a-Sn0.57Hf0.19Ge0.15Si0.09O2 by ML-r2SCAN+rVV10 (remark: a learned potential made the glass) -> elastic modulus (E) 114 GPa
La2As2O7·2H2O (space group P21/c) by ML-HSE06 -> estimated electronic band gap 6.26 eV
tetragonal CdSnAs2(110)/tetragonal CuGaS2(101) junction by ML-r2SCAN+rVV10 (remark: this method failed a lab check) -> work of separation W_sep 0.74 J/m²
LaRh2 (space group Fd-3m) by ML-r2SCAN -> room-temperature resistivity 27.5 μΩ-cm
a-SiTaLaOxNy (Si:Ta:La = 75:13:12, O:N = 61:39) by ML-HSE06 (remark: a learned potential made the glass) -> estimated gap with tail states 3.66 eV
V(110)/B-terminated AlB2(10−14) interface by ML-r2SCAN+rVV10 (remark: this method failed a lab check) -> work of separation W_sep 4.59 J/m²
Cu3Au(111) on SiO2(100) (rutile structure) by ML-r2SCAN+rVV10 with HSE06 band edges -> Schottky barrier to the conduction band 2.55 eV
Y2NiO2Se2 (space group Pm) by ML-r2SCAN+rVV10 -> estimated electronic band gap 0.48 eV
Ni2ZnGeTe4 (space group I-42m), (001) face by an ML model of the study of adsorption in HSE06+D4 (starting from r2SCAN's structures) -> S* adsorption energy ΔE_ads (hybrid DFT, HSE06+D4) 0.31 eV
RbBe2PH2 (space group Cmcm) by ML-r2SCAN -> electron effective mass 0.57 m_e
Fe3CoSb8 (space group Pnnm) by ML-r2SCAN -> B_0 84 GPa
YRh4GaSn2 (space group R-3m) by ML-r2SCAN -> plasma frequency ω_p 4.17 eV
K4FeSb3O (space group P21/m) by ML-PBEsol+U -> ε_∞ 7.04
amorphous Ga27Te73 by ML-r2SCAN+rVV10 (remark: a learned potential made the glass) -> density (d) 5.43 g/cm³
Ca2Bi2SbAu3 (space group P21/m) by ML-r2SCAN+rVV10 -> estimated electronic band gap 0.00 eV
Pt5AlSi2 (space group P-4m2) by ML-r2SCAN -> modulus of rigidity (G) 65 GPa